{"formula": "Na4SnTe4", "sg": "P-42_1c", "case": "N on the Te site (NTe)", "xc": "ML-hybrid DFT (HSE06)", "remark": "further charges may be stable", "transition level above valence band (0/-1) [eV]": 0.87}
{"formula": "LiAl2", "sg": "Fddd", "case": "(001) surface", "xc": "an ML model of the study of adsorption in HSE06 (starting from r2SCAN+rVV10's structures)", "adsorption energy of CO by HSE06 [eV]": -0.66}